Ba3CaAl8O16 (space group P-31m); ML-DFT (r2SCAN); hole mass 4 m_0